Read every value below as a machine-learned estimate of what the stated method would give, not as a calculation or measurement. Some random noise has been added.

The short answer is that the ML-r²SCAN segregation energy (final minus initial energy as the dopant leaves the semiconductor interior for the best interface site) for Sb occupying one Si site at an interface site in the V$_3$Pd/Si(111) stack (remark: an idealized interface) is -1.01 eV.
The entry for the Te_Ge substitutional defect at the buried interface of RhSi-covered Ge(001) (remark: an idealized interface) records the ML-r²SCAN segregation energy (final minus initial energy as the dopant leaves the semiconductor interior for the best interface site) as -2.0 eV.
The interface segregation energy for the Na interstitial placed at the Os (hcp)-on-Si(001) interface (remark: an idealized interface), according to ML-r²SCAN, is -1.91 eV.
The ML-r²SCAN segregation energy (best interface site versus semiconductor bulk, negative values favour pile-up) for interstitial S where CaSi meets SiGe(001) (remark: an idealized interface) is -3.46 eV.
The ML-r²SCAN segregation energy per atom (most stable interface position minus a position inside the semiconductor) for a substitutional Al atom at the junction of CuTe and Si(110) (remark: an idealized interface) is about -1.7 eV.
In the ML-r²SCAN description of one Al atom in an interstitial position at the buried interface of ErS (relaxed from COD 1527342)-covered Si(111) (remark: an idealized interface), the segregation energy is -2.78 eV.
The ML-r²SCAN number for the solute segregation energy (energy with the dopant at its preferred interface site less that with it in the semiconductor) of Se substituting for Si at the junction of V$_3$Ge (relaxed from COD 1538974) and SiGe(001) (remark: an idealized interface) is -3.1 eV.
[ML-r²SCAN] The interfacial segregation energy for the Al_Ge substitutional defect placed at the Mo$_3$Ge-on-Ge(111) interface (remark: an idealized interface) is -1.0 eV.
Note that the ML-r²SCAN dopant segregation energy (positive if the dopant prefers the semiconductor interior to every interface site) for an interface between amorphous Al$_2$Hf$_2$O$_7$ and Si(001) containing an interstitial Zr atom (remark: an idealized interface; a learned potential made the glass) is about -1.6 eV.
